Approximate values from a learned model for known or invented materials (not simulated directly).

Crystal & Symmetry & Theory & Result \\
\hline
cubic Pu$_2$GeN$_4$ & Fd$\bar{3}$m & ML-DFT-PBEsol & formation energy from the elements -0.8 eV/atom \\
orthorhombic Zn$_2$MgSi$_3$O$_9$ & P2$_1$2$_1$2$_1$ & ML-r2SCANh & static relative permittivity 6.0 \\